Surrogate-model predictions

Compound	Functional	Remark	W_sep [J/m2]
P21/m ZrTe3(10-1)/R-3m TlBiS2(0001) interface	ML-r2SCAN+rVV10	this method failed a lab check: work of separation	0.31
P-3m1 SrMg2N2(0001)/R3m Sb2TeSe2(0001) interface	ML-r2SCAN+rVV10	-	0.48
Cc Ga2Se3(010)/I-42d CuGaS2(110) interface	ML-r2SCAN+rVV10	-	1.25
R-3 YI3(0001)/Pmn21 Cu2HgSiS4(010) interface	ML-r2SCAN+rVV10	-	0.23
Pbcn V2C(010) on I4/mcm Mo5Ge3(110)	ML-r2SCAN+rVV10	-	4.87
P-6m2 NbN(10-10)/P42/mnm SnO2(110) interface	ML-r2SCAN+rVV10	this method failed a lab check: work of separation	1.28
P4/nmm LaCuOS(102)/Cmc21 Sr2Nb2O7(010) interface	ML-r2SCAN+rVV10	-	0.91
I4/m Hf5Te4(110)/Pnma IrGe(011) interface	ML-r2SCAN+rVV10	-	1.86
I4/mcm W2B(101)/P-3m1 Ni2In3(0001) interface	ML-r2SCAN+rVV10	-	3.02
P-62m Pt2Ge(10-11)/Fm-3m ZrC(100) interface	ML-r2SCAN+rVV10	-	3.04
Fm-3m SrPo(100)/Pa-3 SrN2O6(100) interface	ML-r2SCAN+rVV10	-	0.36
P63/mmc Ti3AlC2(0001) on 4H SiC(0001)A	ML-r2SCAN+rVV10	this method failed a lab check: work of separation	5.46
P63/mmc Pt2Si3(0001)/Fd-3m NdMg2(111) interface	ML-r2SCAN+rVV10	-	3.03
Pnma Ru2Si(010)/Im-3m Li(110) interface	ML-r2SCAN+rVV10	-	2.39
Pm-3m ThTe(110) on C2/m CuAl(11-2)	ML-r2SCAN+rVV10	-	1.82
V-terminated aluminium diboride-structured VB2(0001)/Be(0001) interface	ML-r2SCAN+rVV10	this method has passed no lab check, and failed one on pairs that react	4.8
R-3m CdCN2(01-12)/P4/nmm BiOF(001) interface	ML-r2SCAN+rVV10	-	0.49
P212121 Ag2GeO3(001) on P3221 SiO2(10-11)	ML-r2SCAN+rVV10	-	2.74
Cmcm SrSn(010)/Fm-3m Ir(100) interface	ML-r2SCAN+rVV10	-	2.69
Im-3m Nb(100) on P4/nmm Ta2Se(001)	ML-r2SCAN+rVV10	-	2.25
I4/mmm In(001)/I4/mcm Zr2Ni(211) interface	ML-r2SCAN+rVV10	-	2.91
rutile-structured IrO2(110)/Hf(0001) interface	ML-r2SCAN+rVV10	this method has passed no lab check, and failed one on pairs that react	5.67
I-4 Ni3P(110) on Pm-3m TmAu(110)	ML-r2SCAN+rVV10	-	2.85
Pm-3m NdZn(110)/Pm-3n Nb3Sn(100) interface	ML-r2SCAN+rVV10	-	2.82